Estimates, from a fitted model

# ML-estimated Debye temperature [K]
Cs2ZnGe3O8: 290
TiNb<sub>3</sub>Se<sub>6</sub>: 290
YbNbTi: 200
Pb<sub>0.73</sub>Zn<sub>1.27</sub>Rh: 250
SrSb3: 180
Sr0.97La0.03PtGe3: 270
Cu<sub>3</sub>Pd<sub>4</sub>Ge: 290
YbAsS: 280
Rb2ZnGeS4: 210
CeMn3Cd4O12: 410
CrBaGe<sub>3</sub>: 260
TaO<sub>3</sub>: 410
CuTi<sub>3</sub>C<sub>2</sub>: 590
KRbO: 220
GaCu<sub>2</sub>Hf: 290
Bi<sub>2</sub>Co<sub>0.6</sub>Rh<sub>2.9</sub>S<sub>2</sub>: 200
Bi0.1Mg0.9Pd1.25Sb: 250
Cu<sub>4</sub>CdY: 290
ZrCr<sub>2</sub>O<sub>8</sub>: 370
Nd(CuGe)$_{2}$: 350
NdGe4Ir6: 290
Pb<sub>0.3</sub>Ge<sub>1.7</sub>Ni: 280
LuSiSc [Pnma]: 340
ErAgTe2: 180
Os0.8Ru0.2: 480
Ta<sub>5</sub>Se<sub>4</sub>: 250
TbAgCu$_{4}$: 270
HgSm<sub>2</sub>O<sub>4</sub>: 270
Cu<sub>2</sub>CaP<sub>2</sub>: 360
Fe<sub>0.9</sub>Mn<sub>0.1</sub>Se<sub>0.963</sub>: 210
GdSb<sub>2</sub>Cu [P4/nmm]: 210
TbNi2Ge: 310